Estimates for ideal, clean interfaces

crystal	method	remark	result
F-43m NiMnSb(110) on F-43m CdSe(110)	surrogate r2SCAN+rVV10	this method failed a lab check: work of separation	work of interfacial separation 1.3 J m-2
Pt2B(0001)/Ni(110) stack	surrogate r2SCAN+rVV10	-	work of interfacial separation 4 J m-2
Mg(10-11)/Cu(100) stack	surrogate r2SCAN+rVV10	-	work of interfacial separation 2.4 J m-2
RuB2(001)/FeRh(110) stack	surrogate r2SCAN+rVV10	-	work of interfacial separation 3.9 J m-2
V3Sb(110)/ZnSe(110) stack	surrogate r2SCAN+rVV10	this method failed a lab check: work of separation	work of interfacial separation 2.7 J m-2
MgGeN2(100)/CdP2(010) stack	surrogate r2SCAN+rVV10	-	work of interfacial separation 0.9 J m-2
BaCO3(101)/t-ZrO2(001) stack	surrogate r2SCAN+rVV10	-	work of interfacial separation 0.8 J m-2
CuAl(11-2)/Cu2SnTe3(010) stack	surrogate r2SCAN+rVV10	-	work of interfacial separation 1.4 J m-2
Fm-3m ZrB12(100) on I-42m NiSi3P4(100)	surrogate r2SCAN+rVV10	this method failed a lab check: work of separation	work of interfacial separation 2.4 J m-2
Fm-3m Rh(110) on Fm-3m Pt(111)	surrogate r2SCAN+rVV10	-	work of interfacial separation 4.2 J m-2
Ti2InN(0001)/BaAgSb(0001) stack	surrogate r2SCAN+rVV10	this method failed a lab check: work of separation	work of interfacial separation 0.7 J m-2
HoRh(110)/AgGaTe2(101) stack	surrogate r2SCAN+rVV10	this method failed a lab check: work of separation	work of interfacial separation 1.8 J m-2
P42/mnm IrO2(110) on I4/m Ta4N5(001)	surrogate r2SCAN+rVV10	-	work of interfacial separation 3.8 J m-2
PbS(111)/ThSiO4(100) stack	surrogate r2SCAN+rVV10	-	work of interfacial separation 0.4 J m-2
rhombohedral Ga2O3(0001)/Sb2Te2Se(0001) stack	surrogate r2SCAN+rVV10	-	work of interfacial separation 0.4 J m-2
LiGaO2(010)–Ga(010) interface	surrogate r2SCAN+rVV10	this method failed a lab check: a work of adhesion's change between two substrates	work of separation (WoS) 1.3 J m-2